Predictions of a model fitted to DFT for real and hypothetical materials

1. VFeNiBe [I4mm, no. 107]: ML-DFT (r2SCAN) formation enthalpy -0.18 eV atom⁻¹
2. Ta₂O₅ (102) surface [P2₁, no. 4], from the bulk band edges: ML-DFT (r2SCAN) ionization potential (IP) 7.71 eV
3. Lu₃ZnCr₂Fe₂Si₅ [I4/mmm, no. 139]: ML-DFT (r2SCAN) bulk modulus 109 GPa
4. Y2Pt [Pnma]: ML-DFT (r2SCAN) estimated energy band gap 0.00 eV
5. ZrTa₃N₄ (100) surface [Pm-3m, no. 221]: an ML model of the study of adsorption in HSE06+D4 (starting from r²SCAN's structures) energy of adsorption of oxygen from D4-corrected HSE06 -1.23 eV
6. Zr₂FeRe₃ (20-25) surface [R-3m, no. 166]: ML-DFT (r2SCAN) WF 3.82 eV
7. Y₃Ni₇Ge₄ [C2/m, no. 12]: ML-DFT (r2SCAN) shear modulus G 61 GPa
8. Mg₃ZnO₄ [Pm-3m, no. 221]: ML-r²SCAN+U formation enthalpy -2.66 eV atom⁻¹
9. Zr3Rh2Sn3 [P-62m]: ML-DFT (r2SCAN) shear modulus G 57 GPa
10. ScS₂ [C2/m, no. 12]: ML-DFT (r2SCAN) average lattice thermal conductivity κ_L at room temperature without isotope scattering (Boltzmann transport equation, r2SCAN) 8.4 W/(m K)
11. P-3m1 MgCl2(0001) on Pm-3m BaSnO3(110): ML-r²SCAN+rVV10 with HSE06 band edges valence-band offset (MgCl₂ minus BaSnO₃) -1.32 eV
12. P4/nmm ZrSiS(001)/Pnma NiGe(101): ML-r²SCAN+rVV10 (remark: this method failed a lab check) work of separation per unit area 1.16 J/m^2
13. film of Cu₂Sb on AlGaAs₂(001): ML-r²SCAN with HSE06 band edges (remark: this method failed a lab check) n-type SBH 1.01 eV
14. K6SrSe4 [P63mc]: ML-r²SCAN+rVV10 (remark: without LO-TO splitting) highest Γ-point phonon frequency 174 1/cm
15. TiWPd [P4/nmm], (001) surface: an ML model of the study of adsorption in HSE06+D4 (starting from r²SCAN's structures) energy of adsorption of hydrogen from D4-corrected HSE06 -0.54 eV
16. film of ZrIr₃ on InGaP₂(110): ML-r²SCAN with HSE06 band edges (remark: this method failed a lab check) n-type SBH 0.75 eV
17. SrFe₂BSb₂As [P-3m1, no. 164]: ML-r²SCAN+rVV10 shear modulus G 31.8 GPa
18. GeNCl [Pmmn, no. 59]: ML-evGW0 estimated energy band gap 3.92 eV
19. crystalline MoC on top of SiO₂: ML-DFT (r2SCAN) (remark: a learned potential made the glass; this method failed a lab check) effective work function of the metal on the dielectric 4.18 eV
20. P6₃mc ZnO(10-10)/C2/c Ta₂O₅(100): ML-r²SCAN+rVV10 (remark: this method failed a lab check) work of separation per unit area 1.48 J/m^2
21. Sr3Ag7In2 [R-3m]: ML-DFT (r2SCAN) formation enthalpy -0.25 eV atom⁻¹
22. Ce3ZnS6 [Cmc21], neutral Zn vacancy, Zn-rich: ML-DFT (r2SCAN) ΔE_f 2.23 eV
23. KTaO3/PbTi0.25Ge0.75O3 on SrHf0.25Ti0.75O3(001): an ML model of a dielectric-dependent hybrid+SOC (remark: this method failed a lab check) conduction-band offset (PbTi₀.₂₅Ge₀.₇₅O₃ minus KTaO₃) -0.15 eV
24. La₁₆.₅Nb₈.₇W₇.₁O₆₇.₇ glass: ML-DFT (r2SCAN) (remark: a learned potential made the glass) DC dielectric constant 19.1
25. Ni4PdAu [F-43m]: ML-DFT (r2SCAN) room-temperature resistivity 5.3 μΩ-cm
26. Sr₃Zr₂O₇ [Pnma, no. 62]: ML-DFT (r2SCAN) ε_∞ 4.00
27. Si₂₃.₂Al₁₅Y₁.₂O₄₀.₆N₂₀ glass: an ML model of a learned potential mass density (ρ) 2.83 g/cm3
28. WSi₂(110)–monolayer α-In₂Se₃ (tetrahedral In down) interface: ML-r²SCAN+rVV10 with HSE06 band edges (remark: this method failed a lab check) n-type SBH 0.15 eV
29. AgPSe (2L): ML-r²SCAN+rVV10 (remark: this method failed a lab check) separation energy per unit area 0.346 J/m^2
30. film of WN on Ge(100): ML-DFT (r2SCAN) interface energy -0.74 J/m^2
31. P-6m2 ZrTe(11-20) contact on R-3m AgInO₂(11-20): ML-r²SCAN+rVV10 with HSE06 band edges (remark: this method failed a lab check) n-type SBH -0.22 eV
32. Sr₂Ge₃O₄Cl₂ (001) surface [I4/mmm, no. 139], from the bulk band edges: ML-hybrid DFT (HSE06) ionization potential (IP) 5.78 eV